Surrogate-model predictions

ML-estimated HSE06 gives the Li_C-Sn_C complex in 4H-SiC (remark: shallow levels aren't counted) a -2/-3 thermodynamic level (from VBM) of 2.8 eV.

estimated HSE06 gives the nearest-neighbour configuration of a single O interstitial and Mn occupying one Zr site in m-ZrO2 (remark: shallow levels aren't counted) a position of the +2/+1 level above the VBM of 0.89 eV.

surrogate HSE06 gives As on the O site next to C on the Hf site in monoclinic HfO2 (remark: shallow levels aren't counted) an energy of the -1/-3 transition above the valence band top of 4.59 eV.

estimated HSE06 gives the 1NN complex of one Fe atom in place of a host Al atom with C at an interstitial site in 2H-AlN (remark: shallow levels aren't counted) a +3/+2 thermodynamic level (from VBM) of 0.63 eV.

ML-estimated HSE06 gives the first-neighbour pair formed by an empty O lattice site and substitutional Ag on the Zn site in wurtzite ZnO (remark: shallow levels aren't counted) a transition level above valence band (+1/-1) of 2.01 eV.